Output of a DFT surrogate for materials that may not exist:

## Mo alloyed with Ru (T = 550 K)
ML-DFT-r2SCAN results
free energy of segregation to grain boundaries: -0.96 eV

## (1 0 -1) CeBa2Cl7 surface (P2_1/c), from the bulk band edges
ML-r2SCAN+rVV10 results
ionization potential: 5.34 eV

## C9H16BNS (Cc)
ML-r2SCAN+rVV10 results
shear modulus: 4.63 GPa

## melt-quenched amorphous Al-B-Zr-O (cation ratio Al:B:Zr = 45:37:18)
ML-r2SCAN+rVV10 results
remark: a learned potential made the glass
density: 3.29 g/cm³